ML estimates for possibly hypothetical materials

1. Ba8Sn5As (space group I-4): ML-r²SCAN longitudinal sound speed 2.92 km/s
2. Ba<sub>2</sub>SrCuRh<sub>4</sub> (space group C2/m, monoclinic): ML-r²SCAN longitudinal sound speed 3.52 km/s
3. HfZr<sub>2</sub>TaZn<sub>8</sub> (space group R3m, rhombohedral): ML-r²SCAN longitudinal sound speed 5.02 km/s
4. Sr<sub>2</sub>FeAl<sub>3</sub>O<sub>8</sub> (space group P2<sub>1</sub>, monoclinic): ML-r²SCAN+U longitudinal sound speed 6.08 km/s
5. CaFe2O4-type BaDy<sub>2</sub>S<sub>4</sub>: ML-r²SCAN longitudinal sound speed 4.55 km/s
6. La<sub>2</sub>Co<sub>2</sub>SiO (space group Immm, orthorhombic): ML-r²SCAN longitudinal sound speed 4.64 km/s
7. ScAl<sub>2</sub>Si (space group I4/mmm, tetragonal): ML-r²SCAN longitudinal sound speed 7.97 km/s
8. Zr<sub>2</sub>Ta<sub>3</sub>C<sub>4</sub> (space group C2/m, monoclinic): ML-r²SCAN longitudinal sound speed 6.42 km/s
9. CrScN2 (space group R-3m): ML-r²SCAN longitudinal sound speed 9.67 km/s
10. Mg<sub>2</sub>ZrAuCu<sub>2</sub>Al<sub>3</sub> (space group P3, trigonal): ML-r²SCAN longitudinal sound speed 5.39 km/s
11. Ti<sub>3</sub>Ru<sub>4</sub>Au<sub>2</sub>Sb<sub>2</sub> (space group P6<sub>3</sub>, hexagonal): ML-r²SCAN longitudinal sound speed 4.99 km/s
12. Sc<sub>4</sub>RuPt<sub>2</sub> (space group R-3m, rhombohedral): ML-r²SCAN longitudinal sound speed 4.78 km/s